Properties predicted by machine learning for possibly hypothetical materials

| formula | space group | case | method | result |
|---|---|---|---|---|
| SbAlSc₆Te₈ | Immm | - | ML-r2SCAN meta-GGA | density of states at the Fermi energy 0.40 per eV per atom |
| Li₂Sc₄Al₅Si₃Ni₅ | P-1 | - | ML-r2SCAN meta-GGA | interband imaginary permittivity ε″ at 2 eV 19 |
| zirconium niobium carbide (Zr₄NbC₄) | I4/m | - | ML-r2SCAN meta-GGA | real part ε1 of the complex permittivity for 633 nm light 4 |
| (010)-oriented Y₂Se₂O surface | Immm | from the bulk band edges | ML-r2SCAN+rVV10 | electron affinity (EA) 4.2 eV |
| Hf2NbB2 | P4/mbm | - | ML-r2SCAN meta-GGA | reflectance at the dip 39 % |
| AgCo2La6 | P6/mmm | - | ML-r2SCAN meta-GGA | interband imaginary permittivity ε″ at 1.25 eV 36 |
| BaSi₇N₁₀ | Pc | - | ML-HSE06 hybrid DFT | estimated lowest direct bandgap 5.4 eV |
| Co₇VAl₁₉ZrHf₂ | C2/m | - | ML-r2SCAN meta-GGA | maximum local spin magnetic moment μ_spin within a sphere 1.2 μB |